| formula | symmetry | theory | r²SCAN energy gap without spin-orbit interaction [eV] |
|---|---|---|---|
| C₁₆H₈F₄Ag₂ | C2/c, No. 15 | ML-DFT-r2SCAN | 2.89 |
| Li₃AsO(HF₂)F₅ | C2/c, No. 15 | ML-DFT-r2SCAN | 5.57 |
| Bi₃AsSe₃ | P2₁/m, No. 11 | ML-DFT-r2SCAN | 0.38 |
| Zn₃Ga₂Hg₂Se₈ | Cm, No. 8 | ML-DFT-r2SCAN | 0.90 |
| Rb₄Ge₃TeSe₁₂ | P-1, No. 2 | ML-DFT-r2SCAN | 1.65 |
| K₄Sn₂OF₆ | R32, No. 155 | ML-DFT-r2SCAN | 3.49 |
| ScF₃ (scandium fluoride) | Pm-3m, No. 221 | ML-DFT-r2SCAN | 7.19 |
| BaEu2CdCl8 | Pmmm | ML-DFT-r2SCAN | 0.85 |
| TaCO₄ | C2/m, No. 12 | ML-DFT-r2SCAN | 3.12 |
| LaZnAsO | P4/nmm, No. 129 | ML-DFT-r2SCAN | 0.88 |
| ordered AcIn₀.₁₂₅Al₀.₈₇₅O₃ | Pm-3m, No. 221 | ML-DFT-r2SCAN | 4.41 |
| Cs₃Li₃Nb₄Cd₃O₁₆ | P2₁, No. 4 | ML-DFT-r2SCAN | 3.59 |